Estimates for ideal, clean interfaces

[ML-predicted r2SCAN+rVV10] rhombohedral KLaO₂ (101̄4) grown on orthorhombic CaTiO₃ (010): work of separation (WoS) = 2.52 J m⁻²
[ML-predicted r2SCAN+rVV10] Fm-3m Rh(100) on Pnma SrRuO3(100): work of separation (WoS) = 2.46 J m⁻²
[ML-predicted r2SCAN+rVV10] Fm-3m Co2MnAl(110) on P42/mnm SnO2(110) (remark: this method failed a lab check: work of separation): work of separation (WoS) = 2.05 J m⁻²
[ML-predicted r2SCAN+rVV10] trigonal ThCu₂P₂ (101̄1) grown on hexagonal GaN (112̄0): work of separation (WoS) = 1.4 J m⁻²
[ML-predicted r2SCAN+rVV10] Pa-3 PdAs2(111) on P63/mmc Li3P(10-10) (remark: this method failed a lab check: work of separation): work of separation (WoS) = 1.37 J m⁻²
[ML-predicted r2SCAN+rVV10] Os (0001)/brookite-structured TiO₂ (110) interface (remark: this method failed a lab check: a work of adhesion's change between two substrates): interfacial cleavage energy = 1.31 J m⁻²
[ML-predicted r2SCAN+rVV10] tetragonal Zr₂Ni (211) grown on body-centered tetragonal In (101): work of separation (WoS) = 2.61 J m⁻²
[ML-predicted r2SCAN+rVV10] cubic LaSn₃ (110) grown on tetragonal MnIr (110): work of separation (WoS) = 2.73 J m⁻²
[ML-predicted r2SCAN+rVV10] orthorhombic CuTe (001) grown on fcc Cu (110): work of separation (WoS) = 1.2 J m⁻²
[ML-predicted r2SCAN+rVV10] orthorhombic ScGe₂ (021) grown on cubic InP (110) (remark: this method failed a lab check: work of separation): work of separation (WoS) = 1.15 J m⁻²
[ML-predicted r2SCAN+rVV10] R3c BiAlO3(11-20) on P63mc AlN(11-20): work of separation (WoS) = 2.77 J m⁻²
[ML-predicted r2SCAN+rVV10] cubic LaRh₂ (110) grown on monoclinic SrAl₄O₇ (001) (remark: this method failed a lab check: work of separation): work of separation (WoS) = 1.78 J m⁻²